Q: What does ML-r2SCAN+rVV10 with HSE06 band edges give for I4/mcm Ba3SiO5(112) on P42/nmc HfO2(001)?
A: The valence-band offset (Ba3SiO5 minus HfO2) is 3.79 eV.

Task: estimate the ML-DFT (r2SCAN) result for a neutral Pd vacancy (VPd) in SrPdAl9 in P6_3/mmc, No. 194 (Pd-rich).
Answer: defect formation energy 3.18 eV

Q: What does ML-hybrid DFT (HSE06) give for the (11-20) surface of CaThO3 in R-3 (from the bulk band edges)?
A: The IP is 6.41 eV.

Task: estimate the ML model of a dielectric-dependent hybrid+SOC result for a BaxPb1−xTiO3 (x = 0.5)/PbTiO3 heterostructure (substrate: BiSc0.25In0.75O3(001)) (remark: this method failed a lab check).
Answer: valence-band offset (Ba0.5Pb0.5TiO3 minus PbTiO3) -0.30 eV

Task: estimate the ML-DFT (r2SCAN) result for InAgZn in P6_3/mmc, No. 194.
Answer: electrical resistivity at 300 K 10.3 μΩ-cm

Task: estimate the ML-DFT (r2SCAN) result for MnAu6Al in C2/m.
Answer: G 24.8 GPa

Task: estimate the ML-r2SCAN+rVV10 with HSE06 band edges result for orthorhombic Sr2In2O5(100) on a trigonal Si3N4(10-10) substrate.
Answer: valence-band offset (Sr2In2O5 minus Si3N4) 0.39 eV

Q: What does ML-DFT (r2SCAN) give for a neutral Ca vacancy in Ba2Ca13 in P-1 (Ca-rich)?
A: The defect formation energy is 0.77 eV.

Q: What does ML-r2SCAN+rVV10 give for In(101) bonded to N-ended Ti3AlN(111) (antiperovskite type) (remark: this method failed a lab check)?
A: The reversible work per unit area to separate the interface into two free surfaces is 1.68 J m-2.

Task: estimate the ML-hybrid DFT (HSE06) result for FrCs2CrPd2Cl12 in I4/mmm.
Answer: predicted E_gap 1.23 eV

Q: What does ML-r2SCAN with HSE06 band edges give for HfPt3 on Ge(001) (remark: this method failed a lab check)?
A: The electron Schottky barrier is 0.59 eV.

Q: What does ML-DFT (r2SCAN) give for Al5Pt6 in Cmmm?
A: The formation energy is -0.97 eV atom⁻¹.

Task: estimate the ML-r2SCAN with HSE06 band edges result for Sn substituting for Se (SnSe) in Mg2HfSe4 in P4_122, No. 91 (growth conditions giving the lowest defect formation energy) (remark: further charges may be stable).
Answer: ΔH_f (E_F = E_VBM + E_g/2) 2.19 eV

Q: What does ML-DFT (r2SCAN) give for InNi4Sn2Bi2Pt15 in R3m, No. 160?
A: The formation energy is -0.24 eV atom⁻¹.

Q: What does ML-r2SCAN+rVV10 give for Ge40As25Se35 glass (remark: a learned potential made the glass)?
A: The modulus of elasticity is 33.5 GPa.

Q: What does ML-r2SCAN+rVV10 give for C14H9Cl2NO5 in P-1?
A: The G is 6.0 GPa.

Task: estimate the ML-DFT (r2SCAN) result for Ti3Ru2PdFe3 in P-62m, No. 189.
Answer: incompressibility 179 GPa

Q: What does ML-r2SCAN+rVV10 give for AgBi6S9 in C2/m, No. 12?
A: The incompressibility is 49.7 GPa.

Q: What does ML-hybrid DFT (HSE06) give for the (100) surface of In2AlAsP2 in I-4m2 (from the bulk band edges)?
A: The IP is 5.56 eV.

Q: What does ML-r2SCAN+rVV10 with HSE06 band edges give for a Se vacancy (VSe) in ordered CdTe0.25Se0.75 in R3m, No. 160 (growth conditions giving the lowest defect formation energy) (remark: further charges may be stable)?
A: The ΔH_f (E_F = E_VBM + E_g/2) is 1.44 eV.

Q: What does ML-r2SCAN with HSE06 band edges give for N substituting for O (NO) in ringwoodite (magnesium orthosilicate) (remark: further charges may be stable)?
A: The (0/−) defect level above the top of the valence band is 3.42 eV.

Q: What does ML-DFT (r2SCAN) give for Y2CoIrGa in P-6m2?
A: The formation energy is -0.61 eV atom⁻¹.

Task: estimate the ML-r2SCAN, quasi-harmonic to first order result for Sb3LaO6 in Cmc2_1, No. 36.
Answer: mean linear thermal expansion coefficient at 300 K from r2SCAN 12.5 ppm/°C

Q: What does ML-DFT (r2SCAN) give for Ba2RhNi3Si4 in P4/mmm?
A: The incompressibility is 66 GPa.